Surrogate-model predictions for possibly hypothetical materials (not calculations).

With ML-DFT (r2SCAN), we obtain for Hf3Ti3Co2Tc6 (P-4m2) a reflectance at 633 nm of 55.3 %. With ML-DFT (r2SCAN), we obtain for Ba2Hf3Mg3BiAu6N12 (P2/m) a reflectance at 633 nm of 26.4 %. With ML-DFT (r2SCAN), we obtain for Ag$_2$RhBa$_4$ (C2/m) a reflectance at 633 nm of 48.7 %. Calculations on Pt$_8$NiGa$_4$V (P4/mmm) with ML-DFT (r2SCAN) yield a reflectance at 633 nm of 59.9 %. Calculations on Ir$_3$RhNb$_2$ (Cmmm) with ML-DFT (r2SCAN) yield a reflectance at 633 nm of 60.9 %. Calculations on Cu$_5$Ge$_6$MoPt$_{10}$ (I$\bar{4}$2m) with ML-DFT (r2SCAN) yield a reflectance at 633 nm of 56.1 %. Calculations on CuNb$_2$C MAX phase with ML-DFT (r2SCAN) yield a reflectance at 633 nm of 49.7 %. With ML-r²SCAN+rVV10, we obtain for Ca2Ga3Bi3 (P-62m) a reflectance at 633 nm of 54.0 %. Calculations on InCuFeTi (F$\bar{4}$3m) with ML-DFT (r2SCAN) yield a reflectance at 633 nm of 46.2 %. With ML-DFT (r2SCAN), we obtain for Zn$_2$SbGa$_2$ (I4/mmm) a reflectance at 633 nm of 78.6 %. Calculations on Mg2Ir5GeSi2 (P1) with ML-DFT (r2SCAN) yield a reflectance at 633 nm of 50.8 %. Calculations on Ca$_6$La$_2$Ba (P6/mmm) with ML-DFT (r2SCAN) yield a reflectance at 633 nm of 67.1 %. Calculations on Nb$_3$Sc$_4$La$_2$S$_2$ (I4/mmm) with ML-DFT (r2SCAN) yield a reflectance at 633 nm of 54.8 %. With ML-DFT (r2SCAN), we obtain for Ga$_6$RhCa$_2$ (C2/m) a reflectance at 633 nm of 61.8 %. Calculations on BaIn11Ga (C2/m) with ML-DFT (r2SCAN) yield a reflectance at 633 nm of 82.2 %. Calculations on Ag$_4$Mn (P31m) with ML-r²SCAN+rVV10 yield a reflectance at 633 nm of 76.2 %.